Machine-learning estimates, not calculations

Task: estimate the estimated r²SCAN+rVV10 result for the YbIn(111)/MgTa₂O₆(101) interface (remark: this method failed a lab check: work of separation).
Answer: work of separation W_sep 1.22 J/m^2